MnBiO₂Br [P1̄] was studied in ML-DFT (r2SCAN), where its electronic permittivity by r2SCAN equals 4.88.
Ca₂BaSb₂ [P2/c] was studied in ML-hybrid DFT (HSE06), where its electronic permittivity equals 6.96.
Within ML-DFT (r2SCAN), Ca2HfSnN4 [P2/m] is found to have an electronic permittivity of 7.19.
WAl₂O₆ [P3̄1m] was studied in ML-DFT (r2SCAN), where its electronic permittivity equals 4.89.
Ga₃LaSrO₇ [Cm] was studied in ML-DFT (r2SCAN), where its electronic permittivity equals 3.41.
Within ML-DFT (r2SCAN), La₃Sc₅O₁₂ [I2₁2₁2₁] is found to have an electronic permittivity of 4.28.
SrAl₃O₆H [Pnma] was studied in ML-hybrid DFT (HSE06), where its electronic permittivity equals 2.92.
Within ML-DFT (r2SCAN), Ca₄SeF₆ [P4₂/nmc] is found to have an electronic permittivity by r2SCAN of 2.87.
Na3Ta7O19 [P21] was studied in ML-hybrid DFT (HSE06), where its electronic permittivity equals 4.27.
NbTaCa₄O₉ [P1] was studied in ML-hybrid DFT (HSE06), where its electronic permittivity equals 3.83.
Within ML-DFT (r2SCAN), MgKBr₃ [Pnma] is found to have an electronic permittivity by r2SCAN of 3.08.
Within ML-HSEsol, AlZnCd₂Si₂As₅S [P1] is found to have an electronic permittivity of 8.9.
Within ML-DFT (r2SCAN), SnCaO₃ [Pm3̄m] is found to have an electronic permittivity of 3.91.
Within ML-DFT (r2SCAN), CdSn₄Bi₆O₂₄ [P1̄] is found to have an electronic permittivity by r2SCAN of 5.90.
Within ML-r2SCAN and r2SCAN+rVV10, Sn₂S₇ [P1̄] is found to have an electronic permittivity of 6.77.
Within ML-DFT (r2SCAN), RhAg₂F₅ [Cmcm] is found to have an electronic permittivity of 3.47.